Properties predicted by machine learning for known or invented materials (not calculations)

Formula & Space group & Functional & Thin-film piezo coefficient e31f (max.) [C/m2] \\
\hline
Li2SnGeO4 & I-42m & ML-r2SCAN meta-GGA & 1.64 \\
GeAsP & C2 & ML-r2SCAN meta-GGA & 0.215 \\
Ag3VO2Te2 & Cmm2 & ML-r²SCAN+rVV10 and r²SCAN & 0.37 \\
AgMgAsS3 & Cc & ML-r2SCAN meta-GGA & 0.319 \\
Tl2PbZrSe4 & I-42m & ML-r²SCAN+rVV10 and r²SCAN & 0.64 \\
Ca2AsN3 & Cmc21 & ML-r2SCAN meta-GGA & 1.71 \\
Cu2BAlSe4 & I-4 & ML-r2SCAN meta-GGA & 0.149 \\
Li4Hf2Ag3F15 & P1 & ML-r2SCAN meta-GGA & 0.40 \\
LaSeTlO6 & P312 & ML-PBEsol+U & 0.61 \\
Ga2CO5 & Cmc21 & ML-r2SCAN meta-GGA & 0.68 \\
melilite-type Sr2ZnGe2O7 & - & ML-r2SCAN meta-GGA & 0.150 \\
LiNH2 & I-4 & ML-r2SCAN meta-GGA & 0.187 \\
NdYB2N4 & P1 & ML-r2SCAN meta-GGA & 1.36 \\
In2AlF9 & P321 & ML-r2SCAN meta-GGA & 0.321 \\
ordered Mg0.5Cd0.5S & R32 & ML-r2SCAN meta-GGA & 0.43 \\
Al2TeSe2 & I41md & ML-r²SCAN+rVV10 and r²SCAN & 0.122 \\
Ag2HgSiO2S2 & C2 & ML-r2SCAN meta-GGA & 0.81 \\
ScGaTe3 & Cc & ML-r²SCAN+rVV10 and r²SCAN & 0.231 \\
Cs2SrSiO4 & P3121 & ML-r2SCAN meta-GGA & 0.098 \\
Ca2La2MgSn3O12 & P3m1 & ML-r2SCAN meta-GGA & 0.37 \\
Sr4Cu5Ag6Sb5O20 & P1 & ML-r2SCAN meta-GGA & 0.56 \\
NdCrAsO6 & P42nm & ML-r²SCAN+U and HSE06 & 1.96 \\
CrSnSiO6 & P42nm & ML-r²SCAN+U and HSE06 & 0.80 \\
Sr2B2Se5 & P1 & ML-r²SCAN+rVV10 and r²SCAN & 0.277 \\